Ge2S3 (Fm-3m) | ML-DFT-r2SCAN (remark: without LO-TO splitting) | highest phonon wavenumber at q = 0 (without LO–TO splitting): 334 1/cm
Al26MgAs26Te (P2_1/c, No. 14) | ML-DFT-r2SCAN (remark: without LO-TO splitting) | highest phonon wavenumber at q = 0 (without LO–TO splitting): 405 1/cm
BiAl18In17P36 (Pm, No. 6) | ML-HSEsol (remark: without LO-TO splitting) | highest phonon wavenumber at q = 0 (without LO–TO splitting): 453 1/cm
Sb2SiSe7 (P1, No. 1) | ML-DFT-r2SCAN (remark: without LO-TO splitting) | highest phonon wavenumber at q = 0 (without LO–TO splitting): 443 1/cm